Estimates, from a fitted model

For each compound: ML-estimated Young's modulus [GPa]; ML-estimated thermal conductivity [W/(cm K)]; ML-estimated formation enthalpy per atom [eV atom⁻¹]
cubic Cd2W3N (space group P4132, No. 213), 218 0.076 0.07
Ba13Dy8Zn4Ir4O37, 139 0.0178 -2.81
Ta6AlAsC4, 313 0.140 -0.66
ZrCo2ZnSb2, 145 0.093 -0.48
KY(MoO3)2, 201 0.059 -2.54
monoclinic B0.6Y1.4O3 (space group C2/m, No. 12), 168 0.0430 -3.65
HoMnSn, 105 0.0243 -0.53
Ta2IrC, 338 0.192 -0.65
TiSiO4, 241 0.061 -3.20
MgSbGeP, 65 0.067 -0.26
Ti0.32Zr0.68B2, 535 0.97 -1.07
CoH13, 11.9 0.0325 0.15
LiAl3, 88 1.17 -0.12
C5MnNbTaTiV, 420 0.147 -0.58
Mo6CuGeC4, 307 0.161 -0.10
Mn0.75Ni0.25, 183 0.172 -0.14
NaBiF4, 64 0.0114 -2.61
Bi0.17Sb1.83Te3, 48.1 0.0117 -0.13
Cr0.0011In2.9285Fe0.0209Ni2.0495, 137 0.57 -0.21
Ho3InSe6, 70 0.0097 -1.72
MnSnPt6C4, 141 0.093 0.10
Ti0.13Nb0.87C, 500 0.377 -0.76
Si7Y6Ni16 (space group Fm-3m), 189 0.107 -0.74
Zr0.95Ti0.05C0.96, 397 0.289 -1.06